Estimated by a model fitted to DFT

## Pnma Ba₃GeO (010)/R-3c LaAlO₃ (01-12) interface
surrogate r2SCAN+rVV10 results
work of separation: 2.67 J/m²

## P63mc AlN(10-10) on P4/mmm K2PdCl4(111)
surrogate r2SCAN+rVV10 results
work of separation: 0.54 J/m²